# Estimates from a network trained on simulations for materials that may not exist

[ML-r²SCAN] amorphous Ni55Pt27Zr18 (remark: a learned potential made the glass; the modulus is about 15% above a fully relaxed glass's): Young's modulus E = 118 GPa
[ML-r²SCAN] HfZrCu2 (Cm): predicted energy band gap = 0.00 eV
[ML-HSE06 + SOC] GaAs/AlAs0.6875Sb0.3125 on GaAs(001) (remark: this method failed a lab check): barrier height for holes going from GaAs to AlAs0.6875Sb0.3125 = -0.04 eV
[ML-r²SCAN] YRh2Pd3 (Cmmm): formation energy = -0.44 eV per atom
[ML-r2SCAN+U and HSE06] K3CoF6 (C2/m): electronic dielectric constant = 2.06
[ML-r²SCAN] Zn2WO5 (Cmcm): conduction-band effective mass = 1.30 m₀
[ML-RPBE] (130)-oriented Y2MnBBi surface (Cmcm): adsorption energy of CO calculated with the RPBE functional = -1.67 eV
[ML-RPBE] (11-22)-oriented ErPdSn surface (P6_3mc): ΔE_S (RPBE) = -2.26 eV
[ML-HSE06 + SOC] In0.25Ga0.75As–In0.625Ga0.375P heterointerface on a (001) GaAs0.875Sb0.125 substrate (remark: this method failed a lab check): barrier height for electrons going from In0.25Ga0.75As to In0.625Ga0.375P = 0.30 eV
[ML-r²SCAN] Hf26O49S3 (I-43m): compression modulus = 212 GPa
[ML-r²SCAN] (311)-oriented Zr3Rh4In surface (Pmma): specific surface energy = 1.64 J/m^2
[ML-r2SCAN+rVV10] RbNaHfTeO6 (F-43m): predicted energy band gap = 3.14 eV
[ML-r2SCAN with hybrid band edges] a-SrO/InP interface (remark: a learned potential made the glass; this method failed a lab check): electron tunneling barrier = 1.62 eV
[ML-r2SCAN+U and HSE06] FeMoO4 (Cmmm): electronic dielectric constant = 6.80
[ML-r2SCAN+rVV10] monolayer PdS2 on Sn(101): ideal work of separation (unrelaxed) = 0.43 J/m^2
[ML-r²SCAN] KB6As5 (C2/m), temperature: 300: κ_L (avg., isotopically pure, 300 K, r2SCAN-BTE) = 4.4 W/mK